# Values estimated by a neural network for materials that may not exist (not calculations)

calcium nickel oxide (CaNi4O6) [#63], (130)-oriented surface
functional: ML-r2SCAN
work function: 4.12 eV

W2NCl9 [#14], Ca_i center
functional: an ML model of the study of a defect (r²SCAN+rVV10, against HSE06's band edges, with one trapped carrier's self-interaction removed)
remark: further charges may be stable
defect's formation energy in mid-gap, under the growth that favours it: -0.33 eV